Within an ML model of a dielectric-dependent hybrid + spin-orbit coupling, a β-Al$_{0.75}$Ga$_{1.25}$O$_3$/β-Al$_{0.5}$In$_{0.5}$GaO$_3$ heterostructure, coherently strained to ($\bar{2}$01)-oriented β-Ga$_2$O$_3$ (remark: this method failed a lab check) is found to have a conduction band step from β-Al$_{0.75}$Ga$_{1.25}$O$_3$ to β-Al$_{0.5}$In$_{0.5}$GaO$_3$ of -0.49 eV.
SnCr$_2$Cl$_6$ (tin chromium chloride) (P$\bar{3}$1m, No. 162) was studied in ML-r²SCAN+U+rVV10, where its effective hole mass equals 3.9 m_0.
Within ML-r2SCAN meta-GGA, SrThSi$_2$ (strontium thorium silicide) (P2$_1$/m, No. 11) is found to have a bulk modulus of 69 GPa.
R-3m LiCoO2(10-14) covered by Pnnm In4Se3(010) was studied in ML-r²SCAN+rVV10 (remark: this method failed a lab check), where its ideal work of separation (W$_{sep}$) equals 0.47 J/m2.
Within ML-r2SCAN meta-GGA, a (151)-oriented surface of TiNb$_3$C$_4$ (titanium niobium carbide) (Cmmm, No. 65) is found to have a γ$_{surf}$ of 1.64 J/m2.
Within ML-r2SCAN meta-GGA, Er$_3$Si$_5$/BAs(110) is found to have an interfacial energy of 0.16 J/m2.
a BaTiO$_3$/KTa$_{0.75}$Sb$_{0.25}$O$_3$ heterostructure, coherently strained to (001)-oriented BaSn$_{0.25}$Ti$_{0.75}$O$_3$ was studied in an ML model of a dielectric-dependent hybrid + spin-orbit coupling (remark: this method failed a lab check), where its conduction band step from BaTiO$_3$ to KTa$_{0.75}$Sb$_{0.25}$O$_3$ equals 0.35 eV.
Within ML-HSE06 hybrid DFT, interstitial Mg in Er2MgO4 (Fd-3m) (remark: further charges may be stable; 4f levels left out) is found to have a (+/0) CTL above the VBM of 5.25 eV.
Within ML-r2SCAN meta-GGA, VZnAsO$_6$ (P$\bar{3}$1c, No. 163) is found to have an effective hole mass of 2.47 m_0.
a β-Al$_{0.25}$Ga$_{1.75}$O$_3$/β-Al$_{0.75}$In$_{0.5}$Ga$_{0.75}$O$_3$ heterostructure, coherently strained to ($\bar{2}$01)-oriented β-Al$_{1.25}$In$_{0.25}$Ga$_{0.5}$O$_3$ was studied in an ML model of a dielectric-dependent hybrid + spin-orbit coupling (remark: this method failed a lab check), where its valence band step from β-Al$_{0.75}$In$_{0.5}$Ga$_{0.75}$O$_3$ to β-Al$_{0.25}$Ga$_{1.75}$O$_3$ equals -0.37 eV.
The iron–boron anti-site defect pair in B6 Dy1 Fe2 (Immm) (charge: 0) was studied in ML-r2SCAN meta-GGA, where its ΔE for site exchange of a nearby atom pair equals 3.40 eV.
an Al$_{0.1875}$Ga$_{0.8125}$Sb/In$_{0.375}$Al$_{0.625}$Sb heterostructure, coherently strained to (001)-oriented GaSb was studied in ML-HSE06 + spin-orbit coupling (remark: this method failed a lab check), where its valence band step from In$_{0.375}$Al$_{0.625}$Sb to Al$_{0.1875}$Ga$_{0.8125}$Sb equals 0.07 eV.
Within ML-r2SCAN meta-GGA, Pd$_3$MoGe$_8$P$_{12}$ (P1, No. 1) is found to have a bulk modulus of 101 GPa.
Cr$_2$Sc$_9$P$_3$C$_{10}$ (P6$_3$/mmc, No. 194) was studied in ML-r2SCAN meta-GGA, where its bulk modulus equals 155 GPa.
double-layer Mg$_3$Cu$_2$O$_4$Br$_2$ was studied in ML-r²SCAN+rVV10 (remark: this method failed a lab check), where its work of adhesion (W$_{ad}$) equals 0.291 J/m2.
Zn0.1875Mg0.8125S/In0.5Al0.5As0.25P0.75 on GaAs(001) was studied in ML-HSE06 + spin-orbit coupling (remark: this method failed a lab check), where its valence band step from In$_{0.5}$Al$_{0.5}$As$_{0.25}$P$_{0.75}$ to Zn$_{0.1875}$Mg$_{0.8125}$S equals -1.87 eV.